Wherever a method is named below, the value is a machine-learned estimate of what it would give, not a calculation or measurement. Some random noise has been added.

If surrogate r2SCAN+rVV10 is used for Rh(001) bonded to LaScO3(100) with B at a dose of 6.6e14 cm^-2 in between (remark: this method failed a lab check: a work of adhesion's change between two substrates), the resulting relaxed work of separation (impurity left on the energetically preferred surface) is 1.6 J/m2.
With the surrogate DFT-HSE06 functional, the binding energy E_b for neutral defects (positive = bound) for substitutional H on the F site complexed with a Ca vacancy defect (HF–VCa) in calcium difluoride (Fm-3m) works out to 3.6 eV.
The short answer is that the surrogate DFT-HSE06 binding energy (positive if they attract) (between neutral defects) for the titanium–strontium complex (Ti_i–Sr_N) in sinoite (disilicon dinitride oxide) is 2.61 eV.
This section concerns Sc on Ge's site next to interstitial Ru in zinc-blende SiGe (F-43m, an ordered alloy), whose pairing energy (positive means attraction) for neutral pair from neutral constituents in surrogate DFT-HSE06 is about 2.5 eV.
[surrogate r2SCAN+rVV10] The interfacial work of separation (both surfaces relaxed, impurity retained by the one that binds it more strongly) for W(110) bonded to Ta-terminated tungsten carbide-type TaN(0001) with Mn at 1/2 monolayer coverage in between (remark: this method has passed no lab check, and failed one on pairs that react) is about 4.6 J/m2.
The surrogate DFT-HSE06 result for the pairing energy (positive = bound) for neutral defects of the ($\mathrm{Cl_{i}}$ + $\mathrm{Sc_{i}}$) complex in CaF$_{2}$ (calcium difluoride) (No. 225) is about 7.2 eV.
For the segregation energy of the Ti_i defect at the interface between VIr and Si(111) (remark: an idealized interface), surrogate DFT-r2SCAN yields -1.79 eV.
